Values estimated by a neural network (not simulated directly)

[ML-DFT (r2SCAN)] Au3Mo on amorphous HfO2 (remark: a learned potential made the glass; this method failed a lab check): effective workfunction Φ_eff = 4.6 eV
[ML-DFT (r2SCAN)] HfBi intermetallic in Cmcm, No. 63: shear modulus = 48 GPa
[ML-hybrid DFT (HSE06)] non-crystalline Ga0.09Ge0.11Te0.13O0.67 (remark: a learned potential made the glass): estimated energy gap excluding band tails = 3.8 eV
[ML-DFT (r2SCAN)] ScGeZn2 in Fm-3m, No. 225: E_form = -0.3 eV/atom